{"compound": "Nb3Sn on amorphous HfO2", "method": "ML-r2SCAN meta-GGA", "remark": "a learned potential made the glass; this method failed a lab check", "effective work function [eV]": 3.95}